Machine-learning estimates for possibly hypothetical materials:

ML-r2SCAN+rVV10 run on hexagonal Li3As(0001) on a cubic PbSe(100) substrate (remark: this method failed a lab check) finished: separation work = 0.71 J/m²
ML-r2SCAN+rVV10 run on Fm-3m Pb(110) on P4/nmm SrHBr(001) (remark: this method failed a lab check) finished: separation work = 0.23 J/m²